1. Ag(001) on MoC(10−11) (tungsten carbide structure): ML-r2SCAN+rVV10 (remark: this method failed a lab check) work of separation 2.33 J/m^2
2. TiN(001) on V2C(111) (ζ-Fe2N structure): ML-r2SCAN+rVV10 (remark: this method failed a lab check) work of separation 2.98 J/m^2
3. Sb(0001)–YAlO3(010) (orthorhombic perovskite type) interface: ML-r2SCAN+rVV10 (remark: this method failed a lab check) work of separation 0.91 J/m^2
4. CuAu(101)–NaTaO3(010) (orthorhombic perovskite type) interface: ML-r2SCAN+rVV10 (remark: this method failed a lab check) work of separation 0.59 J/m^2
5. Pt(111)–MoSi2(101) (molybdenum disilicide type) interface: ML-r2SCAN+rVV10 (remark: this method failed a lab check) work of separation 4.50 J/m^2
6. Bi(0001)–Y-terminated YB2(0001) (aluminium diboride type) interface: ML-r2SCAN+rVV10 (remark: this method failed a lab check) work of separation 1.35 J/m^2
7. Tl(0001)–MgF2(100) (rutile type) interface: ML-r2SCAN+rVV10 (remark: this method failed a lab check) work of separation 0.22 J/m^2
8. Mo(110)–AlN(10−10) (wurtzite type) interface: ML-r2SCAN+rVV10 (remark: this method failed a lab check) work of separation 2.98 J/m^2
9. Ru(0001)–V-terminated SrVO3(001) (cubic perovskite type) interface: ML-r2SCAN+rVV10 (remark: this method failed a lab check) work of separation 2.33 J/m^2
10. Y(0001)–B-terminated ScB2(11−21) (aluminium diboride type) interface: ML-r2SCAN+rVV10 (remark: this method failed a lab check) work of separation 4.07 J/m^2
11. Pt3Sn(111)–CaF2(111) (fluorite type) interface: ML-r2SCAN+rVV10 (remark: this method failed a lab check) work of separation 0.45 J/m^2
12. Ti(0001)–SrVO3(110) (cubic perovskite type) interface: ML-r2SCAN+rVV10 (remark: this method failed a lab check) work of separation 3.67 J/m^2
13. Na(110) on SnO2(101) (rutile structure): ML-r2SCAN+rVV10 (remark: this method failed a lab check) work of separation 1.96 J/m^2
14. Nb(110)–ThO2(110) (fluorite type) interface: ML-r2SCAN+rVV10 (remark: this method failed a lab check) work of separation 1.50 J/m^2
15. Re(0001) on TeO2(100) (paratellurite structure): ML-r2SCAN+rVV10 (remark: this method failed a lab check) work of separation 1.87 J/m^2
16. Ag(001) on W2C(111) (ζ-Fe2N structure): ML-r2SCAN+rVV10 (remark: this method failed a lab check) work of separation 2.46 J/m^2